Properties predicted by machine learning (not calculations).

When CuIn2WO4 (P21/c) is calculated with ML-r2SCAN, the average phonon frequency ⟨ω⟩ is 277 cm^-1.

We ran ML-r²SCAN+rVV10 on BaPtBi (#2) and found that its average phonon frequency ⟨ω⟩ is 82 cm^-1.

We ran ML-r2SCAN on Y2ScInO6 (#14) and found that its average phonon frequency ⟨ω⟩ is 325 cm^-1.

We ran ML-r2SCAN on PtPd (Pm-3m) and found that its average phonon frequency ⟨ω⟩ is 124 cm^-1.

When Bi6GeSe10 (#166) is calculated with ML-r²SCAN+rVV10, the average phonon frequency ⟨ω⟩ is 102 cm^-1.

We ran ML-r2SCAN on HfWO4 (#88) and found that its average phonon frequency ⟨ω⟩ is 365 cm^-1.

We ran ML-r2SCAN on KHf2N3 (#139) and found that its average phonon frequency ⟨ω⟩ is 330 cm^-1.

When Ta6Sn2Pd3Rh3O4 (#4) is calculated with ML-r2SCAN, the average phonon frequency ⟨ω⟩ is 210 cm^-1.

We ran ML-r2SCAN on Cu2SnHfS4 (#121) and found that its average phonon frequency ⟨ω⟩ is 174 cm^-1.

When KHSeO4 (#14) is calculated with ML-r2SCAN, the average phonon frequency ⟨ω⟩ is 547 cm^-1.

We ran ML-r²SCAN+U on SbO(OH) (Pmn21) and found that its average phonon frequency ⟨ω⟩ is 654 cm^-1.

When Mn4TeSe3O20 (P3) is calculated with ML-r2SCAN, the average phonon frequency ⟨ω⟩ is 426 cm^-1.